Surrogate-model predictions

* NdSe(100) (Fm-3m)/YGa2(10-11) (P6/mmm): ML-r2SCAN+rVV10 work of separation 1.32 J/m²
* SiGe(110) (F-43m)/K2Te(110) (Fm-3m): ML-r2SCAN+rVV10 work of separation 0.66 J/m²
* C2/c Cu6Sn5(100) on P-4m2 InGaP2(100) [zincblende (110)]: ML-r2SCAN+rVV10 (remark: this method failed a lab check: work of separation) work of separation 1.19 J/m²
* TiSe2(0001) (P-3m1)/HoTe(100) (Fm-3m): ML-r2SCAN+rVV10 work of separation 0.98 J/m²
* SnO2(100) (P4_2/mnm)/Bi2Al4O9(100) (Pbam): ML-r2SCAN+rVV10 work of separation 0.48 J/m²
* Mg(0001) (P6_3/mmc)/TaGe2(0001) (P6_222): ML-r2SCAN+rVV10 work of separation 1.96 J/m²
* Fm-3m YN(100) on R-3c Ga2O3(10-11): ML-r2SCAN+rVV10 work of separation 1.71 J/m²
* P63/mmc Ti(0001) on Pna21 MgGeN2(100): ML-r2SCAN+rVV10 (remark: this method failed a lab check: work of separation) work of separation 3.25 J/m²
* BaAl2O4(0001) (P6_322)/MgAl2C2(0001) (P-3m1): ML-r2SCAN+rVV10 work of separation 1.72 J/m²
* TaN(10-10) (P-62m)/InTaO4(010) (P2/c): ML-r2SCAN+rVV10 (remark: this method failed a lab check: work of separation) work of separation 2.98 J/m²
* TmTl(110) (Pm-3m)/In(101) (I4/mmm): ML-r2SCAN+rVV10 work of separation 1.55 J/m²
* LuS(100) (Fm-3m)/SrRuO3(010) (Pnma): ML-r2SCAN+rVV10 work of separation 4.84 J/m²